Approximate values from a learned model for real and hypothetical materials (not first-principles results).

[ML-r2SCAN] CaIr3 [P3m1], neutral Ca vacancy defect, calcium chemical potential at its upper limit: defect formation energy = 3.5 eV